Zr2ZnSn2P6O24 in Pna21, orthorhombic by ML-r2SCAN meta-GGA -> mean electron effective mass 1.14 m_e
ordered Cd0.25Zn0.75S in P-43m, cubic, Cr_Zn, growth conditions giving the lowest defect formation energy by ML-r2SCAN with HSE06 band edges (remark: further charges may be stable) -> formation energy with Fermi level in mid gap 0.84 eV
Ta59Hf26B15 amorphous alloy by ML-r2SCAN meta-GGA (remark: a learned potential made the glass) -> formation energy 0.00 eV/atom
Cr in Im-3m, dilute Ir solute by ML-r2SCAN meta-GGA -> heat of solution from its element 0.01 eV
La2AuGa in P4/mmm by ML-r2SCAN meta-GGA -> bulk modulus 63 GPa
Dy3YW6O24 in C2/c, monoclinic, N_O by ML-PBE0 (remark: further charges may be stable; 4f levels left out) -> transition level above valence band (+1/0) 2.04 eV
FeZn3 in I4/mmm, tetragonal, (1 1 0) face by ML-RPBE -> adsorption energy of N by RPBE 0.29 eV
cubic TaC(100)/trigonal BiPO4(10-10) interface by ML-r2SCAN+rVV10 (remark: this method failed a lab check) -> work of separation 0.90 J/m²